{"compound": "Ra2CoNbO6", "space_group": "Fm-3m", "method": "ML-r²SCAN+U", "static εr": 30.5}
{"compound": "Si covered by a-Si0.7Zn0.3O1.7", "method": "ML-r²SCAN with hybrid band edges", "remark": "a learned potential made the glass; this method failed a lab check", "electron barrier from Si into Si0.7Zn0.3O1.7 [eV]": 1.69}
{"compound": "Fr2NaBi", "space_group": "P63/mmc", "method": "ML-DFT-HSE06", "predicted VBM–CBM gap [eV]": 0.24}
{"compound": "BeIr2Se4 (beryllium iridium selenide)", "space_group": "Fd-3m", "system": "vacancy on the Se sublattice, under the most favorable growth conditions for the defect", "method": "ML-r²SCAN+rVV10 with HSE06 band edges", "remark": "further charges may be stable", "defect formation energy with EF halfway between the VBM and CBM [eV]": 2.44}
{"compound": "In0.3125Al0.6875As0.4375Sb0.5625/Al0.25Ga0.75As0.3125Sb0.6875 on GaSb(001)", "method": "ML-HSE06 + spin-orbit coupling", "remark": "this method failed a lab check", "hole barrier from In0.3125Al0.6875As0.4375Sb0.5625 into Al0.25Ga0.75As0.3125Sb0.6875 [eV]": -0.33}
{"compound": "Zr2Zn intermetallic", "space_group": "P63/mmc", "system": "(10-13) face", "method": "ML-DFT-r2SCAN", "work function φ [eV]": 3.66}
{"compound": "BiCY3", "space_group": "Cmmm", "method": "ML-DFT-PBEsol", "shear modulus G [GPa]": 46.7}
{"compound": "In0.125Al0.125Ga0.75As0.375P0.625/GaAs heterostructure, (001) orientation, at the in-plane lattice constant of GaAs", "method": "ML-HSE06 + spin-orbit coupling", "remark": "this method failed a lab check", "electron barrier from In0.125Al0.125Ga0.75As0.375P0.625 into GaAs [eV]": -0.26}
{"compound": "AlAsSZn", "space_group": "R3m", "system": "neutral vacancy on the As sublattice, As-rich regime", "method": "ML-DFT-r2SCAN", "formation energy E_f [eV]": 4.15}
{"compound": "Hf(10-11) [P63/mmc] on a Cu2CdGeTe4(110) [I-42m] substrate", "method": "ML-r²SCAN+rVV10", "remark": "this method failed a lab check", "ideal work of separation (W_sep) [J/m²]": 2.58}
{"compound": "Al3Sc(111) on HfSiO4(100) (zircon structure)", "method": "ML-r²SCAN+rVV10", "remark": "this method failed a lab check", "separation work [J/m²]": 0.93}
{"compound": "Zr in Au at 550 K", "method": "ML-DFT-r2SCAN", "segregation free energy at grain boundaries (ΔF_seg) [eV]": -0.21}
{"compound": "CaCu4Zn4 intermetallic", "space_group": "I4/m", "method": "ML-DFT-r2SCAN", "compression modulus [GPa]": 88}
{"compound": "GaGeLuO4", "space_group": "P2/m", "method": "ML-DFT-HSE06", "predicted VBM–CBM gap [eV]": 2.99}
{"compound": "K2Rb2ThO4 (potassium rubidium thorium oxide)", "space_group": "P-3", "system": "(0001) face", "method": "ML-DFT-r2SCAN", "valence band maximum below the vacuum level [eV]": 1.54}
{"compound": "CoHfF6 (cobalt hafnium fluoride)", "space_group": "R-3m", "method": "ML-r²SCAN+U", "compression modulus [GPa]": 36.7}
{"compound": "TiYIrGa intermetallic", "space_group": "R-3c", "method": "ML-DFT-r2SCAN", "formation enthalpy [eV atom⁻¹]": -0.75}
{"compound": "Y6NiS4", "space_group": "Cmcm", "method": "ML-r²SCAN+D4", "predicted VBM–CBM gap [eV]": 0.00}
{"compound": "BaCu2O2(001) [I41/amd]/SrZnF4(001) [I41/a] heterointerface", "method": "ML-r²SCAN+rVV10 with HSE06 band edges", "hole barrier from BaCu2O2 into SrZnF4 [eV]": 4.82}
{"compound": "LiTlF4 (lithium thallium fluoride)", "space_group": "P213", "method": "ML-DFT-r2SCAN", "static εr": 10.0}
{"compound": "InP/In0.125Al0.625Ga0.25As0.4375Sb0.5625 on InP(001)", "method": "ML-HSE06 + spin-orbit coupling", "remark": "this method failed a lab check", "hole barrier from InP into In0.125Al0.625Ga0.25As0.4375Sb0.5625 [eV]": -0.70}
{"compound": "Ba2Li6Ca4Th3Te15", "space_group": "C2/m", "method": "ML-r²SCAN+rVV10", "compression modulus [GPa]": 34.0}
{"compound": "Cu11Ta6O26", "space_group": "P-1", "system": "(-111) surface", "method": "ML-r²SCAN+U", "surface energy [J/m²]": 0.94}
{"compound": "ZnBe3Te4 (zinc beryllium telluride)", "space_group": "P-43m", "system": "Li at the Zn position", "method": "ML-DFT-HSE06", "remark": "further charges may be stable", "(−/0) level relative to the valence band maximum [eV]": 0.09}